Calculated results with some random noise added

Q: What does approximate DFT-HSE06 give for the complex formed by a Sr-on-Hf substitution and an Y-on-Hf substitution in polar orthorhombic hafnium(IV) oxide in Pca2_1?
A: The binding energy (Sr_Hf⁰ + Y_Hf⁻¹ ⇌ (Sr_Hf–Y_Hf)⁻¹, energy released on pairing) is 0.4 eV.